* tetragonal Al2Pt9Zr(201) slab (P4/mmm): ML-r²SCAN work function 5.00 eV
* tetragonal GeRu(100) slab (P4/mmm): ML-PBEsol work function 4.62 eV
* tetragonal Ni9VSi2(112) slab (P4/mmm): ML-r²SCAN work function 5.01 eV
* monoclinic Ni3Ce6PN2(10-1) slab (P21/m): ML-r²SCAN work function 2.53 eV
* YIn2 (P63/mmc), (10-11) surface: ML-r²SCAN work function 3.77 eV
* hexagonal Au3NaB(10-11) slab (P6/mmm): ML-r²SCAN work function 4.11 eV
* rhombohedral As3Te2Se2(0001) slab (R-3m): ML-r²SCAN+rVV10 work function 4.48 eV
* tetragonal MoSc4N4(110) slab (P4mm): ML-r²SCAN work function 2.92 eV
* monoclinic W2Ti7C6Sb2(010) slab (C2/m): ML-r²SCAN work function 4.21 eV
* BiSnZn2 (P4/mmm), (001) surface: ML-r²SCAN+rVV10 work function 4.38 eV
* orthorhombic Hf2Ge(100) slab (Pnma): ML-r²SCAN work function 3.83 eV
* Pt4W3Ru (Pmmm), (011) surface: ML-r²SCAN work function 4.93 eV